UCs2OF5 (R3m) was studied in ML-r2SCAN+U shifted to the HSE06 gap, where its double refraction for 589 nm light equals 0.08.
Within ML-r2SCAN, Rh4IrAl intermetallic (C2/m) is found to have a crystal density of 13 g/cc.